Within ML-r2SCAN+rVV10, averaged at 300 K, Mg3Zn2Hg3As2Br10 (space group P-1) is found to have a mean hole effective mass mh* of 1.70 m_e.

InAsO4 (space group I-4) was studied in ML-r2SCAN, where its r2SCAN electronic dielectric constant equals 2.67.

a (1-20)-oriented HgC12N6H8Br2 surface (space group P-1) was studied in an ML model of the study of adsorption in HSE06 (starting from r2SCAN's structures), where its adsorption energy E_ads of O at the HSE06 level equals 2.61 eV.

CaMg30NiO32 (space group C2/c) was studied in ML-r2SCAN+U (remark: without LO-TO splitting), where its highest phonon wavenumber at q = 0 (without LO–TO splitting) equals 637 1/cm.

a film of LaB6(111) [Pm-3m] on BaSnO3(100) [Pm-3m] was studied in ML-r2SCAN+rVV10 with HSE06 band edges (remark: this method failed a lab check), where its Ec − EF at the interface equals -0.56 eV.

Within ML-r2SCAN+rVV10, a-In10Sb24Se66 (remark: a learned potential made the glass) is found to have an E_form of -0.24 eV/atom.

a film of Sb(0001) [R-3m] on AlGaAs2(112) [P-4m2] [zincblende (110)] was studied in ML-r2SCAN+rVV10 with HSE06 band edges (remark: this method failed a lab check), where its Ec − EF at the interface equals 0.97 eV.

C5H12CuIN2O (space group P-1) was studied in ML-r2SCAN+rVV10, where its G equals 6.0 GPa.

Within ML-HSE06 with spin–orbit coupling, In0.1875Ga0.8125As0.75P0.25/InP on a (001) In0.375Al0.625As substrate (remark: this method failed a lab check) is found to have a conduction band lineup (InP measured from In0.1875Ga0.8125As0.75P0.25) of 0.04 eV.

Within ML-r2SCAN, Mo3Nb/a-SiO2 (remark: a learned potential made the glass; this method failed a lab check) is found to have an effective metal work function of 3.96 eV.

β-AlIn0.5Ga0.5O3/β-Al0.75Ga1.25O3 on β-Al1.5Ga0.5O3(010) was studied in an ML model of a dielectric-dependent hybrid with spin–orbit coupling (remark: this method failed a lab check), where its valence band lineup (β-AlIn0.5Ga0.5O3 measured from β-Al0.75Ga1.25O3) equals 0.04 eV.

Zn7CoAgPd13 (space group P2/m) was studied in ML-r2SCAN, where its predicted band-gap energy equals 0.00 eV.

HgZn4S5 (space group R3m) was studied in ML-HSE06 with spin-orbit coupling where it matters, averaged at 300 K, over all directions, where its direction-averaged hole mass from HSE06 equals 0.90 m_e.

a-C70H30 (at.%, density 1.944 g/cm³) was studied in ML-r2SCAN+rVV10 (remark: a learned potential made the glass), where its E_form equals 0.25 eV/atom.

Cs2Rb3AgF6 (space group C2/c) was studied in ML-r2SCAN, where its mh* equals 19.4 m_e.

Y5OAs4 (space group Immm) was studied in ML-r2SCAN, where its B0 equals 88 GPa.

Y2Zn2TaN5 (space group P2_1/m) was studied in ML-r2SCAN, where its predicted band-gap energy equals 1.23 eV.

Within ML-r2SCAN+rVV10, a-As55Se45 (remark: a learned potential made the glass) is found to have a mass per unit volume of 4.48 g/cc.

Be(0001) on top of MgSiN2(010) was studied in ML-r2SCAN+rVV10 with HSE06 band edges, where its Ec − EF at the interface equals 2.81 eV.

Sc6Cu3Sb2P2O22 (space group P-1) was studied in ML-r2SCANh (remark: without LO-TO splitting), where its highest phonon wavenumber at q = 0 (without LO–TO splitting) equals 989 1/cm.

CaMn2AsP (space group I4mm) was studied in ML-r2SCAN, where its G equals 28.0 GPa.

Within ML-r2SCAN+rVV10, P4/nmm SnO(001) on Fm-3m Na2S(111), fit 2 (remark: this method failed a lab check) is found to have an interface separation energy of 0.21 J/m2.

a film of a-CaO on Ge was studied in ML-r2SCAN with hybrid band edges (remark: a learned potential made the glass; this method failed a lab check), where its conduction-band offset ΔEc (CaO relative to Ge) equals 2.00 eV.

a-Al0.57Si0.38Y0.05O0.676N0.676 was studied in ML-r2SCAN+rVV10 (remark: a learned potential made the glass), where its mass per unit volume equals 3.16 g/cc.